Surrogate-model predictions

At the ML-estimated HSE06 level, sulfur diffusing interstitially in hexagonal lanthanum oxide (q=0) shows a migration barrier of 0.99 eV.
According to ML-r2SCAN, antimony diffusing interstitially in zinc-blende boron arsenide (q=0) has a migration barrier of 1.55 eV.
According to ML-predicted r2SCAN, the carbon–vacancy pair moving on the tellurium sublattice in zinc-blende ZnTe (q=+2) has a migration barrier of 1.6 eV.
At the ML-HSE06 level, platinum diffusing interstitially in rutile tin dioxide (q=0) shows a migration barrier of 0.64 eV.
According to ML-r2SCAN, Ge migration by the interstitial mechanism in BN in F-43m (zinc-blende, charge +2) has a migration barrier of 2.34 eV.
According to ML-predicted HSE06, cadmium diffusing interstitially in 4H-silicon carbide (q=0) has a migration barrier of 1.17 eV.
At the ML-r2SCAN level, indium diffusing interstitially in zinc-blende ZnSe (q=+3) shows a migration barrier of 1.18 eV.
According to ML-predicted r2SCAN, iodine diffusing interstitially in ordered zinc-blende Si0.5Ge0.5 (q=+1) has a migration barrier of 1.8 eV.
According to ML-predicted HSE06, tungsten diffusing interstitially in bixbyite scandium oxide (q=+6) has a migration barrier of 2.34 eV.
According to ML-predicted HSE06, Ga migration by the interstitial mechanism in TiO2 in I41/amd (anatase, charge +1) has a migration barrier of 0.92 eV.
At the surrogate HSE06 level, manganese diffusing interstitially in θ-alumina (q=+3) shows a migration barrier of 0.98 eV.
According to ML-r2SCAN, Sn migration by the vacancy mechanism in GaSb in F-43m (zinc-blende, on Ga's site, paired with a vacancy of Ga, charge +2) has a migration barrier of 1.85 eV.
According to estimated r2SCAN, N migration by the vacancy mechanism in TiSi2 in Fddd (C54, on Si's site, paired with a vacancy of Si) has a migration barrier of 1.1 eV.
At the ML-predicted r2SCAN level, gallium diffusing interstitially in wurtzite beryllium oxide (q=+1) shows a migration barrier of 0.87 eV.
According to surrogate r2SCAN, sulfur diffusing interstitially in cuprite cuprous oxide (q=+2) has a migration barrier of 0.78 eV.
According to surrogate r2SCAN, the zinc–vacancy pair moving on the silver sublattice in fcc silver has a migration barrier of 0.6 eV.
At the ML-predicted r2SCAN level, tungsten diffusing interstitially in garnet YAG (q=+2) shows a migration barrier of 1.33 eV.
At the ML-estimated r2SCAN level, vanadium diffusing interstitially in tetragonal tin monoxide (q=+1) shows a migration barrier of 0.91 eV.
At the ML-predicted r2SCAN level, the germanium–vacancy pair moving on the calcium sublattice in fluorite-type calcium fluoride (q=0) shows a migration barrier of 1.97 eV.
According to estimated r2SCAN, Y migration by the vacancy mechanism in NiSi in Pnma (orthorhombic, on Ni's site, paired with a vacancy of Ni) has a migration barrier of 2.52 eV.
At the ML-predicted r2SCAN level, the arsenic–vacancy pair moving on the oxygen sublattice in α-quartz silica (q=-1) shows a migration barrier of 4.64 eV.
At the estimated r2SCAN level, the phosphorus–vacancy pair moving on the arsenic sublattice in zinc-blende aluminum arsenide (q=+1) shows a migration barrier of 2.51 eV.
At the ML-predicted HSE06 level, tantalum diffusing interstitially in bulk 2H-molybdenum disulfide (q=0) shows a migration barrier of 1.51 eV.
According to surrogate r2SCAN, tantalum diffusing interstitially in zinc-blende ZnS (q=+3) has a migration barrier of 1.25 eV.
According to surrogate r2SCAN, gold diffusing interstitially in diamond-cubic silicon (q=0) has a migration barrier of 0.31 eV.
According to ML-estimated r2SCAN, nitrogen diffusing interstitially in α-quartz germanium dioxide (q=0) has a migration barrier of 1.45 eV.
According to ML-estimated r2SCAN, vanadium diffusing interstitially in zinc-blende gallium arsenide (q=+1) has a migration barrier of 0.95 eV.
At the ML-predicted r2SCAN level, the tantalum–vacancy pair moving on the gold sublattice in fcc gold shows a migration barrier of 0.98 eV.
At the ML-r2SCAN level, cobalt diffusing interstitially in bixbyite yttrium oxide (q=+3) shows a migration barrier of 1.67 eV.
At the estimated r2SCAN level, hydrogen diffusing interstitially in bulk 2H-tungsten diselenide (q=-1) shows a migration barrier of 0.95 eV.
At the ML-estimated r2SCAN level, Nb migration by the vacancy mechanism in C in Fd-3m (diamond-cubic, on C's site, paired with a vacancy of C, charge +1) shows a migration barrier of 9.67 eV.
According to ML-predicted HSE06, Nb migration by the interstitial mechanism in ZrO2 in P42/nmc (tetragonal, charge +3) has a migration barrier of 2.08 eV.